Surrogate-model predictions

ML-HSE06 run on wurtzite BeO, bromine substituting for oxygen paired with a sodium interstitial (remark: shallow levels aren't counted) finished: thermodynamic charge transition level (0/-2) from the valence band = 9.01 eV
ML-HSE06 run on HfSiO4 [I41/amd], vacancy of O next to a vacancy of Si (remark: shallow levels aren't counted) finished: ε(-2/-3) − E_V = 5.49 eV
estimated HSE06 run on monoclinic HfO2, Nb on Hf's site next to W on Hf's site (remark: shallow levels aren't counted) finished: ε(-1/-2) − E_V = 5.1 eV
estimated HSE06 run on hexagonal La2O3 [P-3m1], Nb at a site normally held by La adjacent to one Nb atom in place of a host La atom (remark: shallow levels aren't counted) finished: E(+1/0) − E_VBM = 3.9 eV